# Estimates from a network trained on simulations for materials that may not exist (not calculations)

Task: estimate the ML-r²SCAN result for Zr2Ta2O9 (space group Ccce).
Answer: shear modulus 65 GPa

Q: What does ML-r2SCAN+rVV10 give for Ti3Pb5O16 (space group P2_1/c, No. 14)?
A: The shear modulus is 62 GPa.

Task: estimate the ML-r2SCAN+rVV10 result for H2CN2 (space group Immm, No. 71).
Answer: shear modulus 7.7 GPa

Q: What does ML-DFT-LDA give for Ti3O (space group R-3c)?
A: The shear modulus is 88 GPa.

Task: estimate the ML-r²SCAN result for FeIn31O32 (space group I4mm, No. 107).
Answer: shear modulus 27.5 GPa

Task: estimate the ML-r2SCAN+U result for Hf2Zr5Ti2O9 (space group P-42m).
Answer: shear modulus 125 GPa

Q: What does ML-r²SCAN give for Sc2InIrO8 (space group Cmmm, No. 65)?
A: The shear modulus is 70 GPa.

Task: estimate the ML-r2SCAN+D4 result for Bi2STeSe (space group P2/m, No. 10).
Answer: shear modulus 15.2 GPa

Task: estimate the ML-r²SCAN result for Mo3Mn8Ir (space group P3m1).
Answer: shear modulus 99 GPa

Q: What does ML-r²SCAN give for Ti8PdSn2 (space group C2/m)?
A: The shear modulus is 50 GPa.

Task: estimate the ML-r2SCAN+rVV10 result for CsNa2YI6 (space group R3).
Answer: shear modulus 5.3 GPa

Task: estimate the ML-r²SCAN result for Pt2Ir5Al (space group P4/mmm).
Answer: shear modulus 159 GPa

Task: estimate the ML-r²SCAN result for MgIr2GeP (space group P6_3/m, No. 176).
Answer: shear modulus 59 GPa

Task: estimate the ML-GGA-PBEsol result for Tl2OsO5 (space group P6_3/m, No. 176).
Answer: shear modulus 9.5 GPa

Task: estimate the ML-r²SCAN result for Ca3Al2SnGe (space group Imm2, No. 44).
Answer: shear modulus 34.2 GPa

Task: estimate the ML-r2SCAN+U result for Sc2VMo7O16 (space group P-43n, No. 218).
Answer: shear modulus 51 GPa

Task: estimate the ML-r²SCAN result for PtPd2Ag2 (space group Pm, No. 6).
Answer: shear modulus 48.4 GPa

Q: What does ML-r²SCAN give for Ta3S4 (space group C2/m, No. 12)?
A: The shear modulus is 72 GPa.

Task: estimate the ML-r²SCAN result for Ta5W2C5 (space group P4/nmm).
Answer: shear modulus 205 GPa

Task: estimate the ML-r²SCAN result for Bi3IBr2O3 (space group Pbcm, No. 57).
Answer: shear modulus 17.8 GPa

Task: estimate the ML-r²SCAN result for Mn8Fe12Cu5Pd5 (space group P1).
Answer: shear modulus 55 GPa

Q: What does ML-r2SCAN+rVV10 give for Sr6AuSb2As (space group P2_1/c, No. 14)?
A: The shear modulus is 15.7 GPa.

Task: estimate the ML-r²SCAN result for Sr3ScRhO6 (space group R-3c).
Answer: shear modulus 69 GPa

Task: estimate the ML-r2SCAN+rVV10 result for TeS2 (space group P2).
Answer: shear modulus 9.8 GPa